Estimated by a model fitted to DFT

At the surrogate HSE06 level, a nearest-neighbor pair of substitutional In on the Al sublattice and Ca at an Al site in α-Al2O3 (remark: shallow levels aren't counted) shows a -1/-3 level below the conduction band minimum of 0.11 eV.
At the surrogate HSE06 level, vacancy-mediated Li diffusion in AlAs in F-43m (zinc-blende, on Al's site, paired with a vacancy of Al, charge -5) shows a migration energy of 1.78 eV.
At the estimated HSE06 level, the Fe-on-Hf substitution paired with a single Ga atom replacing Si at nearest-neighbour distance in hafnon (HfSiO4) shows an association energy for Fe_Hf(0) + Ga_Si(-1) → Fe_Hf–Ga_Si(-1) of 0.35 eV.
At the ML-predicted r2SCAN level, N(i)^+3 in wurtzite BeO shows a migration enthalpy of 2.14 eV.
According to ML-estimated HSE06, the Si_O-Y_Hf complex in monoclinic HfO2 has a binding energy (positive if they attract) (Fermi level at mid-gap) of 1 eV.
According to ML-estimated r2SCAN, the +2 state of mobile interstitial Ag in AlN in P63mc (wurtzite) has an energy barrier for diffusion (excluding formation) of 1.11 eV.
At the ML-estimated HSE06 level, the first-neighbour pair formed by the F interstitial and a single Al atom replacing In in zinc-blende InP (remark: shallow levels aren't counted) shows a E(+1/-1) − E_VBM of 0.41 eV.
At the ML-estimated HSE06 level, the F_i defect with one H atom in an interstitial position as its nearest neighbour in cubic diamond (C) (remark: shallow levels aren't counted) shows a 0/-1 level relative to the VBM of 3.65 eV.
According to estimated HSE06, an extra, interstitial H atom beside Ga in place of one N atom in α-GaN has a charge-conserving binding energy for Ga_N(0) + H_i(+1) → Ga_N–H_i(+1) of 0.82 eV.
According to estimated HSE06, one Pd atom in place of a host Si atom in the first coordination shell of the F-on-C substitution in 4H-SiC (remark: shallow levels aren't counted) has a transition level above valence band (0/-1) of 2.23 eV.
According to ML-HSE06, Be occupying one Zn site directly beside Mg at a site normally held by Zn in B4 ZnO has a neutral-state association energy of -0.01 eV.
According to ML-HSE06, a complex of Mn at an interstitial site and Bi substituting for Si at nearest-neighbour separation in Si-I has a binding energy evaluated at the conduction band's bottom of 0.44 eV.
At the ML-predicted HSE06 level, the Ge_Cu-Zn_Cu pair in Cu2O in Pn-3m shows a binding energy (positive if they attract) (Ge_Cu(0) + Zn_Cu(0) → Ge_Cu–Zn_Cu(0)) of 0.53 eV.
According to ML-HSE06, Al on the Ti sublattice as a nearest neighbour of a single Te atom replacing O in tetragonal SrTiO3 in I4/mcm has a binding energy (positive if they attract) (Al_Ti(-1) + Te_O(+4) → Al_Ti–Te_O(+3)) of 1.08 eV.
According to ML-predicted HSE06, Hf substituting for Mg paired with Sn substituting for Mg in rock-salt MgO (remark: shallow levels aren't counted) has a position of the +2/+1 level above the VBM of 5.09 eV.
According to ML-predicted HSE06, the Ca_In-Zn_In complex in bixbyite In2O3 has a neutral-state association energy of 1.09 eV.
According to estimated r2SCAN, diffusion of interstitial vanadium in zinc-blende SZn (2+ charge state) has a migration barrier of 1.26 eV.
According to surrogate HSE06, a single Ta atom replacing Ge immediately neighbouring one W atom in place of a host Ge atom in quartz-type GeO2 has a binding energy of the pair in charge state +1 of 0.39 eV.
According to estimated HSE06, Zn at a site normally held by Ga directly beside Mo substituting for Ga in β-Ga2O3 has a binding energy (Fermi level at the conduction band's bottom) of 0.05 eV.
At the ML-estimated HSE06 level, the Ag_Si-Zn_Zr pair in zircon, ZrSiO4 (remark: shallow levels aren't counted) shows a (-2/-3) level measured from the valence band maximum of 2.19 eV.
According to ML-predicted r2SCAN, mobile interstitial Mo carrying total charge +1 in GaSb in F-43m (zinc-blende) has a migration barrier of 0.87 eV.
At the estimated HSE06 level, a nearest-neighbor pair of substitutional C on the Ga sublattice and B at a Ga site in zinc-blende GaAs in F-43m shows an energy lowering upon pairing, B_Ga(0) + C_Ga(+1) → B_Ga–C_Ga(+1) of -0.07 eV.
At the ML-predicted HSE06 level, Zn migration by the vacancy mechanism in ZrO2 in P21/c (monoclinic, on Zr's site, paired with a vacancy of Zr, charge -6) shows a long-range migration barrier of 2.18 eV.
According to surrogate HSE06, interstitial H next to interstitial Li in α-Ge has a pair binding energy at total charge 0 of 0.92 eV.